Machine-learning estimates for possibly hypothetical materials

## Fr3Na2SnP3 [P-1], at 300 K
ML-r²SCAN+rVV10 results
isotopically pure lattice thermal conductivity: 0.6 W/(m K)

## Sc2IrO5 [P-4m2]
ML-r2SCAN results
estimated band gap: 0.0 eV

## interface between Ir(001) and TeO2(100) (paratellurite type)
ML-r²SCAN+rVV10 with HSE06 band edges results
electron barrier: 2.4 eV

## a-SiSe (atomic ratio Si:Se = 9:91)
ML-r²SCAN+D3 results
remark: a learned potential made the glass
estimated gap without tail states: 1.7 eV